Surrogate-model predictions

| Formula | Theory | Remark | W_sep [J m-2] |
|---|---|---|---|
| C2/m TaSb2(20-1) on Cmcm YGe(111) | ML-r2SCAN+rVV10 | - | 1.49 |
| P4/nmm BiOBr(001) on Cmcm Sr3Sn2O7(100) | ML-r2SCAN+rVV10 | - | 0.42 |
| tetragonal Ni3P(110) on an orthorhombic SrSn(010) substrate | ML-r2SCAN+rVV10 | - | 1.41 |
| hexagonal Hf2S(0001) on a cubic TbHg(100) substrate | ML-r2SCAN+rVV10 | - | 3.23 |
| film of Ir(111) on MgF2(101) | ML-r2SCAN+rVV10 | this method failed a lab check: a work of adhesion's change between two substrates | 0.6 |
| Pm-3m HfRu(111) on Pm-3m BaNbO3(100) | ML-r2SCAN+rVV10 | - | 2.63 |
| tetragonal Ta2Si(211) on a cubic Ba3SnO(111) substrate | ML-r2SCAN+rVV10 | - | 1.99 |
| cubic YMg(100) on a hexagonal YB2(10-11) substrate | ML-r2SCAN+rVV10 | - | 2.23 |
| monoclinic ZrTe3(001) on a face-centered cubic Rh(110) substrate | ML-r2SCAN+rVV10 | - | 2.28 |
| orthorhombic Zr3AlN(021) on an orthorhombic CaAg(010) substrate | ML-r2SCAN+rVV10 | - | 1.82 |
| rhombohedral KYS2(10-14) on a cubic SiGe(110) substrate | ML-r2SCAN+rVV10 | - | 0.69 |
| R-3m Ti5Al2C3(0001) on Fm-3m Ag(111) | ML-r2SCAN+rVV10 | - | 3.26 |
| antifluorite Rh2P(111) on a trigonal Ni2In3(0001) substrate | ML-r2SCAN+rVV10 | - | 2.22 |
| P63/mcm Nb5N6(0001) on P-31c Ti6O(0001) | ML-r2SCAN+rVV10 | - | 4.86 |
| tetragonal Sn(101) on a cubic Laves phase YRh2(111) substrate | ML-r2SCAN+rVV10 | - | 3.29 |
| film of Ce(001) on Ni2Si(100) | ML-r2SCAN+rVV10 | this method has passed no lab check, and failed one on pairs that react | 3.44 |
| chalcopyrite AgGaTe2(101) on a hexagonal BN(0001) substrate | ML-r2SCAN+rVV10 | - | 0.23 |
| body-centered cubic Mo(110) on a trigonal CaCd2As2(0001) substrate | ML-r2SCAN+rVV10 | this method failed a lab check: work of separation | 2.11 |
| Pm-3m NbO(110) on Pm-3m Ba3SnO(100) | ML-r2SCAN+rVV10 | - | 1.33 |
| Pa-3 PdSb2(111) on Imm2 SrSi6N8(010) | ML-r2SCAN+rVV10 | this method failed a lab check: work of separation | 1.64 |
| CuPd(110) on Nb2O5(111) (B-type pentoxide structure) | ML-r2SCAN+rVV10 | this method failed a lab check: a work of adhesion's change between two substrates | 1.09 |
| rhombohedral Ni3C(11-23) on a B2 NdCd(100) substrate | ML-r2SCAN+rVV10 | - | 3.8 |
| tetragonal TaRu(110) on a β-Co(110) substrate | ML-r2SCAN+rVV10 | - | 4.82 |
| Pnma MgB4(001) on P2/c GdTaO4(010) | ML-r2SCAN+rVV10 | - | 1.56 |